Crystal  Space group  Theory  ε_2^inter(5 eV)
Sr₃Ti₈O₁₁  P3̄1m  ML-r2SCAN meta-GGA  2.67
Rb₂B₃C₂₂  Cmmm  ML-r2SCAN meta-GGA  2.42
ScTiAl  P6̄2m  ML-r2SCAN meta-GGA  6.48
TbAgSi  P6̄2m  ML-r2SCAN meta-GGA  7.88
Nb₂Ru₅B₂Sb  P4/mbm  ML-r2SCAN meta-GGA  13.8
BaAg2GaAl  Imm2  ML-r2SCAN meta-GGA  4.74
Nb₅CoSn₃  P6₃/mcm  ML-r2SCAN meta-GGA  12.5
Sc₃Co₃PdRu₁₁  P4/mmm  ML-r2SCAN meta-GGA  8.31
LaFe2  Fd-3m  ML-r2SCAN meta-GGA  7.73
MoIr5Pt2  R-3m  ML-r2SCAN meta-GGA  7.01
CaAl2Si2  I4/mmm  ML-r2SCAN meta-GGA  8.05
NbPt₅As  P4/mmm  ML-r2SCAN meta-GGA  9.5
Sr₉Te₄Pd₂  P6/m  ML-r2SCAN+rVV10  5.18
ZrNb₂Fe₄Ni  P4mm  ML-r2SCAN meta-GGA  11.5
Ca₂ScPt₇P₃  I4̄m2  ML-r2SCAN meta-GGA  7.44
Y3Fe2Pt3  P-62m  ML-r2SCAN meta-GGA  7.43